Learned estimates of DFT results for possibly hypothetical materials (not calculations):

[ML-r2SCAN shifted to the HSE06 gap] Cu[B(OF)4]Cl [P4/n]: refractive index extrapolated to infinite wavelength = 1.592
[ML-r2SCAN+rVV10 shifted to the HSE06 gap] Na2Al3InSnSe7 [P2/c]: refractive index extrapolated to infinite wavelength = 2.66